These calculated values have been blurred a little, so none is exact

At the approximate DFT-HSE06 level, Mg at the Si position neighboring O at the C position in 4H-carborundum (P63mc) shows a transition level above valence band (+1/0) of 0.27 eV.